Properties predicted by machine learning for real and hypothetical materials:

| compound | functional | remark | result |
|---|---|---|---|
| a-S54As17Te16Ga13 | ML-r²SCAN+D3 | a learned potential made the glass | estimated gap without tail states 1.34 eV |
| amorphous As36Sb21Si30Ga13 | ML-r²SCAN+D3 | a learned potential made the glass | estimated gap without tail states 1.41 eV |
| a-Si0.81Ti0.13La0.06OxNy (N/(N+O) = 0.31) | ML-DFT-HSE06 | a learned potential made the glass | estimated gap with tail states 3.25 eV |
| a-Ta2O5–SiO2–Y2O3–TiO2 (42.5 mol% Ta2O5, 38.8 mol% SiO2, 6.7 mol% Y2O3, 11.9 mol% TiO2) | ML-DFT-r2SCAN | a learned potential made the glass | estimated gap with tail states 3.54 eV |
| a-Se63As19S14Ge4 | ML-DFT-HSE06 | a learned potential made the glass | estimated gap without tail states 2.30 eV |
| a-S43Ge35As22 | ML-r²SCAN+D3 | a learned potential made the glass | estimated gap without tail states 1.62 eV |
| a-SiO2–Y2O3–MgO (76.9 mol% SiO2, 18.3 mol% Y2O3, 4.7 mol% MgO) | ML-DFT-r2SCAN | a learned potential made the glass | estimated gap with tail states 4.70 eV |
| a-SiO2–Al2O3–Ta2O5 (70.1 mol% SiO2, 22.7 mol% Al2O3, 7.1 mol% Ta2O5) | ML-DFT-HSE06 | a learned potential made the glass | estimated gap with tail states 5.22 eV |
| amorphous Si65La22Al13 oxynitride with 5% N | ML-DFT-HSE06 | a learned potential made the glass | estimated gap with tail states 5.15 eV |
| a-As37Te36Se27 | ML-DFT-HSE06 | a learned potential made the glass | estimated gap without tail states 1.61 eV |
| a-Al2O3–SiO2–SrO (50.4 mol% Al2O3, 31.6 mol% SiO2, 18 mol% SrO) | ML-DFT-r2SCAN | a learned potential made the glass | estimated gap with tail states 4.24 eV |
| a-Si0.51Mg0.49O0.77N0.49 | ML-DFT-HSE06 | a learned potential made the glass | estimated gap with tail states 4.03 eV |